Properties predicted by machine learning for real and hypothetical materials.

RbCr3O5 in C2/m, monoclinic, for T = 300 K by ML-r2SCAN → median speed of heat-carrying phonons 3.37 km s⁻¹
BeZrO3 in P321, at 300 K by ML-r2SCAN → median speed of heat-carrying phonons 4.07 km s⁻¹
MgHgSi2As4 in I-4, tetragonal, for T = 300 K by ML-r2SCAN → median speed of heat-carrying phonons 1.97 km s⁻¹
Sr4Mn2As3N3 in P-1, at 300 K by ML-r2SCAN → median speed of heat-carrying phonons 2.27 km s⁻¹
SrMoRuO6 in P-31c, trigonal, for T = 300 K by ML-r2SCAN+U → median speed of heat-carrying phonons 2.58 km s⁻¹
Sr2NiTeO6 in P21/c, at 300 K by ML-r2SCAN+U → median speed of heat-carrying phonons 2.77 km s⁻¹
CrPdSbO6 in C2/c, monoclinic, for T = 300 K by ML-r2SCAN+U → median speed of heat-carrying phonons 3.64 km s⁻¹
LiInTeO4 in P-1, triclinic, for T = 300 K by ML-r2SCAN → median speed of heat-carrying phonons 2.48 km s⁻¹
Rb2LiAlP2 in Cmce, at 300 K by ML-r2SCAN → median speed of heat-carrying phonons 2.26 km s⁻¹
AgAuAl2Te4 in I-4, tetragonal, for T = 300 K by ML-r2SCAN+rVV10 → median speed of heat-carrying phonons 1.26 km s⁻¹
Mg3SnO4 in I-4, tetragonal, for T = 300 K by ML-r2SCAN+rVV10 → median speed of heat-carrying phonons 2.95 km s⁻¹
LiSi2ErO6 in C2/c, monoclinic, for T = 300 K by ML-r2SCAN → median speed of heat-carrying phonons 3.13 km s⁻¹
NiAl6TiO12 in P-1, at 300 K by ML-r2SCAN → median speed of heat-carrying phonons 5.34 km s⁻¹
CdMnO(AsO4) in C2/c, at 300 K by ML-r2SCAN+U → median speed of heat-carrying phonons 2.39 km s⁻¹
FeZrO3 in C2/c, monoclinic, for T = 300 K by ML-r2SCAN+U → median speed of heat-carrying phonons 3.19 km s⁻¹
Si2S3 in P-31m, at 300 K by ML-r2SCAN+rVV10 → median speed of heat-carrying phonons 3.48 km s⁻¹
Cd2Hf7O16 in R-3, rhombohedral, for T = 300 K by ML-r2SCAN → median speed of heat-carrying phonons 2.76 km s⁻¹
FeBi2Se4 in C2/m, monoclinic, for T = 300 K by ML-r2SCAN+rVV10 → median speed of heat-carrying phonons 1.42 km s⁻¹
Ca3Fe8Ni3Te2O24 in P63mc, at 300 K by ML-r2SCAN+U → median speed of heat-carrying phonons 3.39 km s⁻¹
ThP2S6 in I4/mmm, tetragonal, for T = 300 K by ML-r2SCAN+rVV10 → median speed of heat-carrying phonons 1.95 km s⁻¹
Cs2Ge2O3 in Ima2, orthorhombic, for T = 300 K by ML-r2SCAN+rVV10 → median speed of heat-carrying phonons 1.55 km s⁻¹
ZnBe2Se3 in Pna21, at 300 K by ML-r2SCAN+rVV10 → median speed of heat-carrying phonons 2.66 km s⁻¹
Lu3Cu2AgSe6 in Pnma, orthorhombic, for T = 300 K by ML-r2SCAN → median speed of heat-carrying phonons 1.69 km s⁻¹
Bi2CsSe4Cl in C2/m, monoclinic, for T = 300 K by ML-r2SCAN+rVV10 → median speed of heat-carrying phonons 1.27 km s⁻¹
CoPO3 in Pnna, orthorhombic, for T = 300 K by ML-r2SCAN → median speed of heat-carrying phonons 3.19 km s⁻¹
Ca6PuHf2Ge3O18 in Cc, monoclinic, for T = 300 K by ML-r2SCAN → median speed of heat-carrying phonons 2.92 km s⁻¹
Al(ClO3)3 in Cccm, orthorhombic, for T = 300 K by ML-r2SCAN → median speed of heat-carrying phonons 2.47 km s⁻¹
Cs9V3In2Se15 in Cm, monoclinic, for T = 300 K by ML-r2SCAN → median speed of heat-carrying phonons 1.127 km s⁻¹
MnIn2Zr2Se6 in C2/m, monoclinic, for T = 300 K by ML-r2SCAN+rVV10 → median speed of heat-carrying phonons 1.58 km s⁻¹
TiWO5 in P4_2/mnm, tetragonal, for T = 300 K by ML-r2SCAN+rVV10 → median speed of heat-carrying phonons 3.24 km s⁻¹
ZnGaF6 in P-1, triclinic, for T = 300 K by ML-r2SCAN+U+rVV10 → median speed of heat-carrying phonons 2.77 km s⁻¹
Mg2SnTe4 in I-42m, tetragonal, for T = 300 K by ML-r2SCAN+rVV10 → median speed of heat-carrying phonons 1.45 km s⁻¹